Estimates for ideal, clean interfaces

With ML-estimated r2SCAN+rVV10, we obtain for Pmmn copper monotelluride (001)/C2/m indium germanate (110) (remark: this method failed a lab check: work of separation) a work of separation of 0.33 J/m². Calculations on F-43m SiGe (110)/Pbcn aluminum tantalate (010) with ML-estimated r2SCAN+rVV10 yield a work of separation of 0.73 J/m². Calculations on Pnma Pt2Ge3(001) on F-43m CuBr(110) with ML-estimated r2SCAN+rVV10 (remark: this method failed a lab check: work of separation) yield a work of separation of 0.69 J/m². With ML-estimated r2SCAN+rVV10, we obtain for R32 trinickel diselenide (01-12)/I4/mmm SrGa4 (112) a work of separation of 1.32 J/m². With ML-estimated r2SCAN+rVV10, we obtain for Pm-3m MgPd(110) on Pm-3m YZn(111) a work of separation of 2.4 J/m². Calculations on C2/m Lu2Si2O7(010) on Pnma BaI2(001) with ML-estimated r2SCAN+rVV10 yield a work of separation of 0.73 J/m². Calculations on Pnma Ru2Si(001) on Fd-3m LaRh2(100) with ML-estimated r2SCAN+rVV10 yield a work of separation of 3.54 J/m². With ML-estimated r2SCAN+rVV10, we obtain for I4/mcm Ta2B(001) on P42/nmc ZrO2(001) (remark: this method failed a lab check: work of separation) a work of separation of 2.34 J/m².